| Crystal | Space group | Functional | Result |
|---|---|---|---|
| cubic Sr$_3$HfO$_5$ | Fm$\bar{3}$m, cubic | ML-r²SCAN | r2SCAN electronic dielectric constant 3.5 |
| orthorhombic PbSc$_2$Nb$_2$O$_9$ | Cmc2$_1$, orthorhombic | ML-r²SCAN | high-frequency dielectric constant 5.3 |
| Sc4HgO8 | P-1 | ML-r²SCAN | r2SCAN electronic dielectric constant 5.2 |
| Cs2LiMgAsSe | C2/m | ML-HSE06 | high-frequency dielectric constant 4.8 |
| monoclinic GdO$_2$ | C2/c, monoclinic | ML-r²SCAN | r2SCAN electronic dielectric constant 4.2 |
| triclinic H$_{26}$C$_{26}$SN$_4$O$_7$ | P$\bar{1}$, triclinic | ML-r²SCAN and r²SCAN+rVV10 | high-frequency dielectric constant 3.1 |
| orthorhombic Ba$_5$GeSb$_2$ | Pnma, orthorhombic | ML-r²SCAN | high-frequency dielectric constant 12 |
| monoclinic GeTaN$_3$ | Cc, monoclinic | ML-r²SCAN | high-frequency dielectric constant 5.9 |
| cubic LiSr$_4$B$_3$N$_6$ | Im$\bar{3}$m, cubic | ML-r²SCAN | high-frequency dielectric constant 3.9 |
| hexagonal Ba$_4$Nb$_2$O$_9$ | P$\bar{6}$, hexagonal | ML-r²SCAN | high-frequency dielectric constant 3.8 |
| triclinic Ca$_4$Al$_3$NiGeNbO$_{14}$ | P1, triclinic | ML-r²SCAN+U and HSE06 | high-frequency dielectric constant 3.6 |
| AgBr | Cmcm | ML-HSE06, on the structure from rev-vdW-DF2 | optical dielectric constant ε$_∞$ calculated with HSE06 4.8 |
| cubic Rb$_2$LiBiF$_6$ | Fm$\bar{3}$m, cubic | ML-HSE06 | high-frequency dielectric constant 2.4 |
| monoclinic AcY$_3$Sc$_4$O$_{12}$ | Pm, monoclinic | ML-r²SCAN | high-frequency dielectric constant 4.4 |
| trigonal LaSbSiO$_6$ | P$\bar{3}$1c, trigonal | ML-r²SCAN | high-frequency dielectric constant 3.6 |
| SrCaH4 | P21/c | ML-r²SCAN | r2SCAN electronic dielectric constant 3.8 |
| trigonal LaSc(PO$_4$)$_2$ | P$\bar{3}$, trigonal | ML-r²SCAN+U and HSE06 | high-frequency dielectric constant 3.0 |
| monoclinic K$_4$Pu$_4$SeS$_7$O$_{32}$ | Cm, monoclinic | ML-r²SCAN+U and HSE06 | high-frequency dielectric constant 2.7 |
| tetragonal Ag$_2$AlBSe$_4$ | I$\bar{4}$, tetragonal | ML-r²SCAN | r2SCAN electronic dielectric constant 7.1 |
| K3TlTaO3I3 | I4mm | ML-r²SCAN | r2SCAN electronic dielectric constant 3.6 |
| tetragonal PtAlNbO$_6$ | P$\bar{4}$2$_1$m, tetragonal | ML-r²SCAN | high-frequency dielectric constant 6.3 |
| Cd2P5 | F-43m | ML-r²SCAN and r²SCAN+rVV10 | high-frequency dielectric constant 10 |
| triclinic K$_4$Mn$_3$Tl$_6$Co$_2$Br$_{20}$ | P$\bar{1}$, triclinic | ML-HSE06 | high-frequency dielectric constant 3.8 |
| tetragonal MgZn$_2$Sn$_4$O$_{12}$ | P4$_1$2$_1$2, tetragonal | ML-r²SCAN | high-frequency dielectric constant 4.1 |
| Cs3Ga9O2S13 | P-6 | ML-HSE06 | high-frequency dielectric constant 4.1 |
| monoclinic Sr$_2$Al$_2$CrIn$_3$Te$_{11}$ | C2/c, monoclinic | ML-r²SCAN | r2SCAN electronic dielectric constant 9 |
| triclinic Al$_7$V$_{24}$BO$_{72}$ | P$\bar{1}$, triclinic | ML-r²SCAN | high-frequency dielectric constant 4.0 |
| hexagonal Gd$_2$CuTeBr$_5$ | P6$_3$, hexagonal | ML-HSE06 | high-frequency dielectric constant 4.7 |
| cubic Rb$_2$KP | F$\bar{4}$3m, cubic | ML-HSE06 | high-frequency dielectric constant 5.6 |
| Rh11VO18 | P3 | ML-HSE06, on the structure from r²SCAN+U | high-frequency dielectric constant 9 |
| tetragonal Be$_3$Zn$_2$CdS$_6$ | I$\bar{4}$2d, tetragonal | ML-HSE06 | high-frequency dielectric constant 5.1 |
| orthorhombic Zn$_2$ZrO$_4$ | Pnma, orthorhombic | ML-HSE06 | high-frequency dielectric constant 3.7 |